* Fm-3m TiC(100) on P42/mnm MgSb2O6(100): ML-r2SCAN+rVV10 (remark: this method failed a lab check) work of separation 1.4 J/m^2